Surrogate-model predictions

compound & symmetry & case & functional & result \\
\hline
SrTiO3 & - & F on interstitial sites, q = -1, tetragonal & estimated HSE06 & migration barrier 1.04 eV \\
wurtzite ZnO & - & Fe(Zn) diffusing via V(Zn) [-1] & estimated r2SCAN & activation energy for migration 1.08 eV \\
C & Fd-3m & Fe_int in the 0 charge state, diamond-cubic & estimated HSE06 & migration enthalpy 1.83 eV \\
zinc-blende BAs & - & interstitial Cr carrying total charge +3 & ML-predicted r2SCAN & migration enthalpy 2.49 eV \\
WS2 & P63/mmc & migration of interstitial La, bulk 2H, charge +1 & surrogate r2SCAN & kinetic barrier to long-range diffusion 1.49 eV \\
SiC & - & Re_C–V_C complex carrying total charge 0, 3C & ML-predicted HSE06 & long-range migration barrier 4.41 eV \\
tetragonal ZrO2 & - & 0 state of Pd(i) & ML-estimated HSE06 & migration enthalpy 1.19 eV \\
Cu2O & Pn-3m & migration of interstitial Ge, cuprite, charge +2 & ML-predicted HSE06 & migration barrier 0.68 eV \\
AlAs & F-43m & P_int in the -1 charge state, zinc-blende & ML-predicted r2SCAN & migration energy 0.95 eV \\
ZrSiO4 & - & Cl_O with a neighbouring V_O, q = +1, zircon-type & surrogate r2SCAN & activation energy for migration 4.07 eV \\
GaAs & F-43m & W on interstitial sites [+4], zinc-blende & ML-estimated r2SCAN & rate-limiting migration barrier 1.7 eV \\
LaAlO3 & - & interstitially diffusing Si in the 0 charge state, rhombohedral & estimated HSE06 & migration energy 1.33 eV \\
zinc-blende GaP & - & 0 state of Mo(i) & estimated r2SCAN & diffusion barrier 1.12 eV \\
GeO2 & - & -5 state of the In_Ge–V_Ge complex, rutile & ML-r2SCAN & energy barrier for diffusion (excluding formation) 2.51 eV \\
zinc-blende CdTe & - & mobile interstitial Hf in charge state +1 & ML-estimated r2SCAN & migration enthalpy 1.27 eV \\
YOF & R-3m & Zr_Y–V_Y complex with charge -2, rhombohedral & ML-estimated HSE06 & kinetic barrier to long-range diffusion 3.24 eV \\
fcc platinum & - & vacancy-mediated vanadium diffusion on the Pt sublattice & ML-predicted r2SCAN & migration barrier 1.26 eV \\
Ge & Fd-3m & -2 state of the interstitial C atom, diamond-cubic & estimated r2SCAN & migration barrier 0.67 eV \\
NiSi & Pnma & Cd migration by the vacancy mechanism, orthorhombic, on Ni's site, paired with a vacancy of Ni & surrogate r2SCAN & migration barrier 2.44 eV \\
Sc2O3 & Ia-3 & interstitial Br diffusion, bixbyite, charge +1 & surrogate r2SCAN & hopping barrier for long-range diffusion 1.68 eV \\
hafnon, HfSiO4 & - & As interstitial carrying total charge +5 & ML-estimated HSE06 & long-range migration barrier 1.41 eV \\
ordered crystalline IGZO & - & interstitial vanadium diffusion, q=+2 & estimated r2SCAN meta-GGA & migration barrier 1.12 eV \\
TiO2 & - & W in interstitial configuration in charge state +4, rutile & ML-predicted HSE06 & kinetic barrier to long-range diffusion 1.72 eV \\
LiTaO3 & - & H on interstitial sites, q = -1, rhombohedral & surrogate HSE06 & migration barrier 0.75 eV \\
SiO2 & P3221 & Br migration by the vacancy mechanism, α-quartz, on O's site, paired with a vacancy of O, charge +3 & estimated r2SCAN & energy barrier for diffusion (excluding formation) 3.62 eV \\
TiC & - & substitutional W on the C sublattice diffusing with a C vacancy, rock-salt & ML-r2SCAN & migration barrier 4.76 eV \\
HfO2 & - & 0 state of interstitial Pd, polar orthorhombic & ML-r2SCAN & long-range migration barrier 1.21 eV \\
zinc-blende ZnSe & - & Mo_i with charge +1 & estimated r2SCAN & migration barrier 0.89 eV \\
CaF2 & Fm-3m & migration of interstitial As, fluorite-type, charge -1 & ML-predicted HSE06 & hopping barrier for long-range diffusion 0.74 eV \\
AlN & P63mc & interstitial Ar diffusion, wurtzite, charge 0 & ML-HSE06 & migration energy 1.08 eV \\
α-Al2O3 & - & interstitial Fe atom, q = +4 & surrogate r2SCAN & migration barrier 4.05 eV \\
YF3 & Pnma & interstitial Nb, q = +1, orthorhombic & ML-estimated r2SCAN & migration barrier 1.47 eV \\